Surrogate-model predictions

| Formula | System | Theory | Migration enthalpy [eV] |
|---|---|---|---|
| ZrO2 | Au atom at an interstitial site in charge state +3, tetragonal | estimated r2SCAN | 2.23 |